Machine-learning estimates, not calculations

## Fm-3m DyH2(111) on a P63/mmc Mg(0001) substrate
ML-predicted r2SCAN+rVV10 results
work of separation: 1.1 J/m²

## P63/mmc Ti2AlN(0001) on a R-3m Sb(0001) substrate
ML-predicted r2SCAN+rVV10 results
work of separation: 2.1 J/m²

## P6/mmm SrAg5(0001) on a P3121 GaAsO4(0001) substrate
ML-predicted r2SCAN+rVV10 results
remark: this method failed a lab check: work of separation
work of separation: 2.1 J/m²

## F-43m ZnTe(111)A on a P-3m1 Ge2Sb2Te5(0001) substrate
ML-predicted r2SCAN+rVV10 results
work of separation: 0.3 J/m²

## P63/mmc Tl(0001) on R-3m CdCl2(0001)
ML-predicted r2SCAN+rVV10 results
remark: this method failed a lab check: work of separation
work of separation: 0.3 J/m²

## Fm-3m K2Pt(110) on a Pnma NdGaO3(100) substrate
ML-predicted r2SCAN+rVV10 results
work of separation: 1.2 J/m²

## Pm-3n Nb3Au(100) on Pm-3n V3Si(100)
ML-predicted r2SCAN+rVV10 results
work of separation: 4.3 J/m²

## Pm-3m BaMoO3(100) on a Fm-3m Rh(111) substrate
ML-predicted r2SCAN+rVV10 results
work of separation: 2.6 J/m²

## I41/amd YSi2(103) on a Fm-3m BaO(100) substrate
ML-predicted r2SCAN+rVV10 results
remark: this method failed a lab check: work of separation
work of separation: 0.9 J/m²

## I4/mmm Pa(110) on Fm-3m Be2C(111)
ML-predicted r2SCAN+rVV10 results
remark: this method failed a lab check: work of separation
work of separation: 2.5 J/m²

## P4/mmm TiAl(101) on a R-3m B(01-12) substrate
ML-predicted r2SCAN+rVV10 results
remark: this method failed a lab check: work of separation
work of separation: 3.9 J/m²

## Pm-3m TbHg(111) on a R-3c LaAlO3(0001) substrate
ML-predicted r2SCAN+rVV10 results
remark: this method failed a lab check: work of separation
work of separation: 1.6 J/m²

## P42/n Zr3Ge(100) on a P63/mmc CuAlO2(10-10) substrate
ML-predicted r2SCAN+rVV10 results
remark: this method failed a lab check: work of separation
work of separation: 2.1 J/m²

## P63/mmc NiAs(10-10) on a Pm-3m Sc3InN(110) substrate
ML-predicted r2SCAN+rVV10 results
work of separation: 2.7 J/m²

## P63/mmc Pt2Si3(0001) on an I41/amd Sn(101) substrate
ML-predicted r2SCAN+rVV10 results
work of separation: 1.9 J/m²

## I4/mmm ZrH2(101) on a Cmc21 Bi2SiO5(100) substrate
ML-predicted r2SCAN+rVV10 results
remark: this method failed a lab check: work of separation
work of separation: 2.5 J/m²

## I-4 Cu2ZnGeTe4(001) on Pa-3 RuSe2(100)
ML-predicted r2SCAN+rVV10 results
work of separation: 1.2 J/m²

## P63/mmc Tc(10-10) on Im-3m Nb(111)
ML-predicted r2SCAN+rVV10 results
work of separation: 4.8 J/m²

## Pm-3m HoTl(111) on a Fm-3m CdF2(110) substrate
ML-predicted r2SCAN+rVV10 results
remark: this method failed a lab check: work of separation
work of separation: 2.9 J/m²

## P6/mmm ThNi2(0001) on a C2/c Y2SiO5(10-1) substrate
ML-predicted r2SCAN+rVV10 results
remark: this method failed a lab check: work of separation
work of separation: 1.1 J/m²

## I4/mcm V5Si3(100) on a P42/mnm MgSb2O6(100) substrate
ML-predicted r2SCAN+rVV10 results
remark: this method failed a lab check: work of separation
work of separation: 4 J/m²

## Cmcm ZrSi2(010) on a Fm-3m Ir(111) substrate
ML-predicted r2SCAN+rVV10 results
work of separation: 5.2 J/m²

## P-3m1 SrMg2Sb2(0001) on P-3m1 CaO2H2(0001)
ML-predicted r2SCAN+rVV10 results
work of separation: 0.6 J/m²

## Fm-3m InTe(111) on a Cmcm HfGe2(021) substrate
ML-predicted r2SCAN+rVV10 results
work of separation: 1.1 J/m²